According to ML-r2SCAN, a stack with a mixed oxide of boron (50%) and indium (50%) between amorphous SiO₂ and amorphous HfO₂ at a coverage of 10.9×10¹⁴ cations/cm² (remark: a learned potential made the glass; this method failed a lab check; the HfO2 is largely crystalline) has a Vt shift of -0.122 V.
At the ML-r2SCAN level, an amorphous SiO₂/HfO₂ stack with an oxide layer whose cations are 75% uranium and 25% tellurium (remark: a learned potential made the glass; this method failed a lab check; the HfO2 is largely crystalline) shows a Vt shift of -0.391 V.
At the ML-r2SCAN level, amorphous SiO2/HfO2 with an oxide layer of 50% Cs and 50% Gd (remark: a learned potential made the glass; this method failed a lab check; the HfO2 is largely crystalline) shows a Vt shift of -1.185 V.
According to ML-r2SCAN, amorphous SiO2/HfO2 with an oxide layer of 75% P and 25% B (remark: a learned potential made the glass; this method failed a lab check; the HfO2 is largely crystalline) has a Vt shift of -0.428 V.
At the ML-r2SCAN level, an amorphous SiO₂/HfO₂ stack with an oxide layer whose cations are 75% molybdenum and 25% boron (remark: a learned potential made the glass; this method failed a lab check; the HfO2 is largely crystalline) shows a Vt shift of -0.229 V.
At the ML-r2SCAN level, an amorphous SiO₂/HfO₂ stack with an oxide layer whose cations are 75% vanadium and 25% scandium (remark: a learned potential made the glass; this method failed a lab check; the HfO2 is largely crystalline) shows a Vt shift of -0.181 V.
At the ML-r2SCAN level, an amorphous SiO₂/HfO₂ stack with an oxide layer whose cations are 75% dysprosium and 25% yttrium (remark: a learned potential made the glass; this method failed a lab check; the HfO2 is largely crystalline) shows a Vt shift of -0.388 V.
At the ML-r2SCAN level, an amorphous SiO₂/HfO₂ stack with an oxide layer whose cations are 75% titanium and 25% terbium (remark: a learned potential made the glass; this method failed a lab check; the HfO2 is largely crystalline) shows a Vt shift of -0.130 V.
According to ML-r2SCAN, an amorphous SiO₂/HfO₂ stack with an oxide layer whose cations are 75% ytterbium and 25% magnesium (remark: a learned potential made the glass; this method failed a lab check; the HfO2 is largely crystalline) has a Vt shift of -0.289 V.
At the ML-r2SCAN level, an amorphous SiO₂/HfO₂ stack with an oxide layer whose cations are 50% phosphorus and 50% scandium (remark: a learned potential made the glass; this method failed a lab check; the HfO2 is largely crystalline) shows a Vt shift of -0.279 V.
At the ML-r2SCAN level, amorphous SiO2/HfO2 with an oxide layer of 75% Pm and 25% Zr (remark: a learned potential made the glass; this method failed a lab check; the HfO2 is largely crystalline) shows a Vt shift of -0.441 V.
At the ML-r2SCAN level, an amorphous SiO₂/HfO₂ stack with an oxide layer whose cations are 75% terbium and 25% praseodymium (remark: a learned potential made the glass; this method failed a lab check; the HfO2 is largely crystalline) shows a Vt shift of -0.470 V.
According to ML-r2SCAN, amorphous SiO2/HfO2 with an oxide layer of 75% Nb and 25% B (remark: a learned potential made the glass; this method failed a lab check; the HfO2 is largely crystalline) has a Vt shift of -0.222 V.
At the ML-r2SCAN level, an amorphous SiO₂/HfO₂ stack with an oxide layer whose cations are 50% technetium and 50% titanium (remark: a learned potential made the glass; this method failed a lab check; the HfO2 is largely crystalline) shows a Vt shift of -0.215 V.
At the ML-r2SCAN level, an amorphous SiO₂/HfO₂ stack with an oxide layer whose cations are 75% samarium and 25% silver (remark: a learned potential made the glass; this method failed a lab check; the HfO2 is largely crystalline) shows a Vt shift of -0.740 V.
At the ML-r2SCAN level, a stack with a mixed oxide of germanium (50%) and lithium (50%) between amorphous SiO₂ and amorphous HfO₂ at a coverage of 10.9×10¹⁴ cations/cm² (remark: a learned potential made the glass; this method failed a lab check; the HfO2 is largely crystalline) shows a Vt shift of -0.546 V.
At the ML-r2SCAN level, an amorphous SiO₂/HfO₂ stack with an oxide layer whose cations are 75% zirconium and 25% vanadium (remark: a learned potential made the glass; this method failed a lab check; the HfO2 is largely crystalline) shows a Vt shift of -0.144 V.
According to ML-r2SCAN, amorphous SiO2/HfO2 with an oxide layer of 50% Ba and 50% Ra, at 3.6×10¹⁴ cations/cm² (remark: a learned potential made the glass; this method failed a lab check; the HfO2 is largely crystalline) has a Vt shift of -1.271 V.
At the ML-r2SCAN level, amorphous SiO2/HfO2 with an oxide layer of 75% Ba and 25% Sr (remark: a learned potential made the glass; this method failed a lab check; the HfO2 is largely crystalline) shows a Vt shift of -1.325 V.
At the ML-r2SCAN level, amorphous SiO2/HfO2 with an oxide layer of W, at 10.9×10¹⁴ cations/cm² (remark: a learned potential made the glass; this method failed a lab check; the HfO2 is largely crystalline) shows a Vt shift of -0.222 V.
At the ML-r2SCAN level, amorphous SiO2/HfO2 with an oxide layer of 75% Bi and 25% Mg (remark: a learned potential made the glass; this method failed a lab check; the HfO2 is largely crystalline) shows a Vt shift of -0.658 V.
According to ML-r2SCAN, a stack with Sn oxide between amorphous SiO₂ and amorphous HfO₂ at a coverage of 10.9×10¹⁴ cations/cm² (remark: a learned potential made the glass; this method failed a lab check; the HfO2 is largely crystalline) has a Vt shift of -0.016 V.
At the ML-r2SCAN level, an amorphous SiO₂/HfO₂ stack with an oxide layer whose cations are 75% germanium and 25% promethium (remark: a learned potential made the glass; this method failed a lab check; the HfO2 is largely crystalline) shows a Vt shift of -0.183 V.
At the ML-r2SCAN level, an amorphous SiO₂/HfO₂ stack with an oxide layer whose cations are 50% aluminum and 50% barium (remark: a learned potential made the glass; this method failed a lab check; the HfO2 is largely crystalline) shows a Vt shift of -0.737 V.